Machine-learning estimates, not calculations

crystal; theory; remark; work of separation W_sep [J/m²]
tetragonal CuGaSe2(110)/tetragonal Pb2ZrTiO6(100) [perovskite (110)]; ML-predicted r²SCAN+rVV10; -; 0.83
cubic Ge(111)/antifluorite Na2O(111); ML-predicted r²SCAN+rVV10; -; 0.57
monoclinic SrSiO3(11-1)/chalcopyrite CaGeN2(100); ML-predicted r²SCAN+rVV10; -; 1.28
Fm-3m CoSi2(110) on Fm-3m CaS(100); ML-predicted r²SCAN+rVV10; this method failed a lab check: work of separation; 0.68
Pm-3m ZrRh3(110) on F-43m ZnS(110); ML-predicted r²SCAN+rVV10; this method failed a lab check: work of separation; 2.4
bcc W(110)/cubic CdSe(100); ML-predicted r²SCAN+rVV10; this method failed a lab check: work of separation; 2.33
P-3m1 Hf2N2S(0001) on Fm-3m LiI(100); ML-predicted r²SCAN+rVV10; -; 0.32
cubic C(111)/monoclinic ZnWO4(110); ML-predicted r²SCAN+rVV10; -; 2.21
cubic Fe4N(111)/rutile IrO2(101); ML-predicted r²SCAN+rVV10; -; 4.81
Pnma TcP3(100) on P4/mmm K2PdCl4(111); ML-predicted r²SCAN+rVV10; -; 0.4
cubic Cs2PbCl6(111)/GaSe(0001) [P6_3/mmc]; ML-predicted r²SCAN+rVV10; -; 0.24
trigonal Sb2Te(0001)/tetragonal Nb5Ge3(211); ML-predicted r²SCAN+rVV10; -; 2.09
cubic Pd3Sn(100)/monoclinic Ni3Sn4(100); ML-predicted r²SCAN+rVV10; -; 3.26
tetragonal TiAl3(112)/orthorhombic LaGaO3(001); ML-predicted r²SCAN+rVV10; this method failed a lab check: work of separation; 1.64
Y(0001) deposited on AlF3(01−12); ML-predicted r²SCAN+rVV10; this method failed a lab check: a work of adhesion's change between two substrates; 1.21
Co(0001) deposited on Ca-ended CaZrO3(010); ML-predicted r²SCAN+rVV10; this method failed a lab check: a work of adhesion's change between two substrates; 1.16